Estimates for ideal, clean interfaces

With ML-predicted r²SCAN+rVV10, we obtain for P6/mmm BaAg5(0001) on I4/mcm Nb5Si3(101) an interface separation energy of 2.28 J/m^2.
Calculations on Pm-3m ScRh3(111) on P21/c MoO2(10-1) with ML-predicted r²SCAN+rVV10 yield an interface separation energy of 2.93 J/m^2.
With ML-predicted r²SCAN+rVV10, we obtain for a tetragonal iron platinum (100)/cubic barium oxide (100) stack (remark: this method failed a lab check: work of separation) an interface separation energy of 0.99 J/m^2.
Calculations on a hexagonal Ru7B3 (10-10)/hexagonal magnesium diboride (10-11) stack with ML-predicted r²SCAN+rVV10 yield an interface separation energy of 3.9 J/m^2.
With ML-predicted r²SCAN+rVV10, we obtain for Cmcm Zr3AlN(010) on Pm-3m CsHgF3(110) (remark: this method failed a lab check: work of separation) an interface separation energy of 3.73 J/m^2.
With ML-predicted r²SCAN+rVV10, we obtain for a cubic LaMg3 (110)/tungsten (110) (Pm-3n) stack an interface separation energy of 3.3 J/m^2.
Calculations on a cubic SrTl (111)/tetragonal hafnium silicate (100) stack with ML-predicted r²SCAN+rVV10 (remark: this method failed a lab check: work of separation) yield an interface separation energy of 0.97 J/m^2.
With ML-predicted r²SCAN+rVV10, we obtain for a tetragonal protactinium (101)/cubic yttrium phosphide (100) stack an interface separation energy of 1.93 J/m^2.
With ML-predicted r²SCAN+rVV10, we obtain for a tetragonal dizirconium silicide (001)/cubic niobium carbide (100) stack an interface separation energy of 3.18 J/m^2.
Calculations on F-43m AlP(100) on Pnma Ca2GeO4(010) with ML-predicted r²SCAN+rVV10 yield an interface separation energy of 1.76 J/m^2.
Calculations on I-4 Zr3Te(101) on P63/mmc Dy(0001) with ML-predicted r²SCAN+rVV10 yield an interface separation energy of 2.28 J/m^2.
Calculations on an orthorhombic Fe3Al2Si4 (001)/orthorhombic Nb3B4 (001) stack with ML-predicted r²SCAN+rVV10 yield an interface separation energy of 4.59 J/m^2.
With ML-predicted r²SCAN+rVV10, we obtain for an orthorhombic scandium monogermanide (111)/cubic HfMo2 (100) stack an interface separation energy of 3.54 J/m^2.
With ML-predicted r²SCAN+rVV10, we obtain for a cubic ScPtSb (110)/cubic gallium antimonide (110) stack an interface separation energy of 1.87 J/m^2.
With ML-predicted r²SCAN+rVV10, we obtain for a monoclinic Ta2Te3 (20-1)/tetragonal zirconium monosulfide (001) stack an interface separation energy of 0.42 J/m^2.
Calculations on an orthorhombic platinum digermanide (010)/monoclinic ScAl3N4 (010) [wurtzite (11-20)] stack with ML-predicted r²SCAN+rVV10 (remark: this method failed a lab check: work of separation) yield an interface separation energy of 1.7 J/m^2.
Calculations on a hexagonal niobium diboride (11-20)/tetragonal KInTe2 (110) stack with ML-predicted r²SCAN+rVV10 (remark: this method failed a lab check: work of separation) yield an interface separation energy of 1.29 J/m^2.
With ML-predicted r²SCAN+rVV10, we obtain for a tetragonal iridium oxide (100)/cubic Ca3SnO (110) stack (remark: this method failed a lab check: work of separation) an interface separation energy of 2.49 J/m^2.
With ML-predicted r²SCAN+rVV10, we obtain for a cubic boron arsenide (100)/tetragonal RuIn3 (001) stack an interface separation energy of 1.77 J/m^2.
Calculations on a cubic nickel monoaluminide (110)/rhombohedral NaErS2 (10-14) stack with ML-predicted r²SCAN+rVV10 (remark: this method failed a lab check: work of separation) yield an interface separation energy of 0.87 J/m^2.
With ML-predicted r²SCAN+rVV10, we obtain for Pm-3m YPd3(111) on P63/mmc Co(10-11) an interface separation energy of 3.07 J/m^2.
Calculations on a cubic ruthenium aluminide (100)/cubic Nb3Au (100) stack with ML-predicted r²SCAN+rVV10 yield an interface separation energy of 5.52 J/m^2.
With ML-predicted r²SCAN+rVV10, we obtain for a trigonal CaCd2Sb2 (01-11)/rhombohedral neodymium aluminate (10-14) stack an interface separation energy of 0.65 J/m^2.
Calculations on Fd-3m NdPt2(110) on P63/mmc MnAs(10-10) with ML-predicted r²SCAN+rVV10 yield an interface separation energy of 2.37 J/m^2.